Calculated results with some random noise added

wurtzite GaN, O on the N sublattice immediately neighbouring P substituting for N / approximate HSE06 / binding energy of the pair in charge state +1: -0.28 eV
beta-Ga2O3 (C2/m), nearest-neighbour configuration of a single Be atom replacing Ga and Li at a site normally held by Ga / approximate HSE06 / charge-neutral pair binding energy: 0.8 eV
monoclinic HfO2, complex of F at a site normally held by O and the H interstitial at nearest-neighbour separation / approximate HSE06 / fixed-charge binding energy (q = +2): -0.07 eV
zinc-blende InP, nearest-neighbor pair of a vacant In site and Mg at an In site / approximate HSE06 (remark: Mg_In–v_In(0) can rearrange into a lower defect; the host may rearrange around Mg_In–v_In(0); Mg_In–v_In can rearrange into a lower defect; v_In(0) can rearrange into a lower defect; the host may rearrange around v_In(0); v_In can rearrange into a lower defect) / binding energy (attraction positive) for Mg_In(-1) + v_In(0) + h⁺ → Mg_In–v_In(0): 1.16 eV
alpha-quartz SiO2 (P3221), Al on the Si sublattice paired with one Ga atom in place of a host Si atom at nearest-neighbour distance / approximate HSE06 (remark: the host may rearrange around Al_Si–Ga_Si(+1)) / energy lowering upon pairing, Al_Si(+1) + Ga_Si(0) → Al_Si–Ga_Si(+1): 0.9 eV
monoclinic ZrO2 (P21/c), Si_Zr-F_i complex / approximate HSE06 (remark: the host may rearrange around Si_Zr–F_i(0); Si_Zr–F_i can rearrange into a lower defect) / CBM-referenced depth of ε(0/-1): 4.33 eV
wurtzite AlN, C on N's site next to Li on Al's site / approximate HSE06 (remark: C_N–Li_Al can rearrange into a lower defect) / binding energy of the pair in charge state -1: 1.48 eV
Al2O3 (R-3c), -1 state of interstitial As, corundum / approximate r2SCAN / migration barrier (in all three dimensions): 1.64 eV